Estimated by a model fitted to DFT

Q: What does ML-r²SCAN+rVV10 give for the SrCaSn(100) [Pnma]/Sr2Sn(100) [Pnma] interface?
A: The work of separation is 1.44 J/m².

Q: What does ML-r²SCAN+rVV10 give for the NbRh3(110) [Pm-3m]/CoAl2O4(110) [Fd-3m] interface (remark: this method failed a lab check: work of separation)?
A: The work of separation is 2.42 J/m².

Task: estimate the ML-r²SCAN+rVV10 result for the NbO(100) [Pm-3m]/Sr3As4(110) [Fdd2] interface (remark: this method failed a lab check: work of separation).
Answer: work of separation 1.89 J/m²

Task: estimate the ML-r²SCAN+rVV10 result for the ScTe(10-13) [P6_3/mmc]/PtTe2(0001) [P-3m1] interface.
Answer: work of separation 1.33 J/m²

Q: What does ML-r²SCAN+rVV10 give for the ScPd3(110) [Pm-3m]/HfB2(0001) [P6/mmm] interface?
A: The work of separation is 5.25 J/m².

Q: What does ML-r²SCAN+rVV10 give for the KMgF3(110) [Pm-3m]/Rb2PtCl6(110) [Fm-3m] interface?
A: The work of separation is 0.37 J/m².

Task: estimate the ML-r²SCAN+rVV10 result for the BaMoO3(110) [Pm-3m]/Nb3B4(001) [Immm] interface.
Answer: work of separation 2.76 J/m²

Task: estimate the ML-r²SCAN+rVV10 result for the Pt2Te3(0001) [R-3m]/Pr2O2Te(101) [I4/mmm] interface (remark: this method failed a lab check: work of separation).
Answer: work of separation 0.48 J/m²